Estimates for ideal, clean interfaces

monoclinic MoO2(100)/rhombohedral NaNO3(0001) by ML-predicted r2SCAN+rVV10 (remark: this method failed a lab check: work of separation) → separation work 0.9 J/m²
tetragonal Ba2Nb5O9(001)/brownmillerite Ba2In2O5(100) by ML-predicted r2SCAN+rVV10 (remark: this method failed a lab check: work of separation) → separation work 2.1 J/m²
I4/mcm CoSn2(110) on C2/c Ba2ZnO3(001) by ML-predicted r2SCAN+rVV10 (remark: this method failed a lab check: work of separation) → separation work 1 J/m²
perovskite Ti3AlC(110)/bcc Ta(111) by ML-predicted r2SCAN+rVV10 → separation work 5.1 J/m²
Ce(001) on LiCl(110) (rock salt structure) by ML-predicted r2SCAN+rVV10 (remark: this method failed a lab check: a work of adhesion's change between two substrates) → ideal work of separation (W_sep) 0.6 J/m²
cubic SrF2(111)/rhombohedral B(01-12) by ML-predicted r2SCAN+rVV10 → separation work 1.2 J/m²
tetragonal Zr5Te4(100)/zinc-blende AlSb(110) by ML-predicted r2SCAN+rVV10 (remark: this method failed a lab check: work of separation) → separation work 0.4 J/m²
P63/mcm Ti5Si3(10-10) on Pnma GeS(001) by ML-predicted r2SCAN+rVV10 (remark: this method failed a lab check: work of separation) → separation work 3 J/m²
hexagonal Ni3N(10-11)/bcc Na(110) by ML-predicted r2SCAN+rVV10 → separation work 1.7 J/m²
cubic ScSe(100)/orthorhombic V6Si5(010) by ML-predicted r2SCAN+rVV10 → separation work 2 J/m²
cubic CoCr2O4(111)/wolframite NiWO4(120) by ML-predicted r2SCAN+rVV10 → separation work 1.4 J/m²
hexagonal BeO(10-10)/orthorhombic BiInO3(110) by ML-predicted r2SCAN+rVV10 → separation work 0.9 J/m²